Estimates for ideal, clean interfaces

ML-r2SCAN+rVV10 run on VIr3 (111) covered by LaNi2 (111) finished: W_sep = 3.5 J/m²
ML-r2SCAN+rVV10 run on NaCl (100) covered by SrMnO3 (100) finished: W_sep = 1.1 J/m²
ML-r2SCAN+rVV10 run on AuBr (001) covered by CaNb2O4 (100) finished: W_sep = 0.8 J/m²
ML-r2SCAN+rVV10 run on Fm-3m Pd(100) on P4132 Nb3Al2C(100) finished: W_sep = 4.6 J/m²
ML-r2SCAN+rVV10 run on LaNi2 (100) covered by IrO2 (110) finished: W_sep = 3.8 J/m²
ML-r2SCAN+rVV10 run on Ta (110)–C (0001) (graphite type) interface (remark: this method failed its lab check) finished: W_sep = 1.2 J/m²
ML-r2SCAN+rVV10 run on HfB2 (0001) covered by NbPd3 (112) finished: W_sep = 5.1 J/m²
ML-r2SCAN+rVV10 run on Au (110) covered by WSi2 (001) finished: W_sep = 2.8 J/m²
ML-r2SCAN+rVV10 run on Pm-3n Nb3Sn(100) on Cmc21 K2Se3(010) (remark: this method failed a lab check: work of separation) finished: W_sep = 2.8 J/m²
ML-r2SCAN+rVV10 run on PrOCl (001) covered by Cr3Si (100) (remark: this method failed a lab check: work of separation) finished: W_sep = 0.7 J/m²
ML-r2SCAN+rVV10 run on TaTe2 (20-1) covered by V (110) finished: W_sep = 2 J/m²
ML-r2SCAN+rVV10 run on CaF2 (111) covered by YSi (111) (remark: this method failed a lab check: work of separation) finished: W_sep = 0.7 J/m²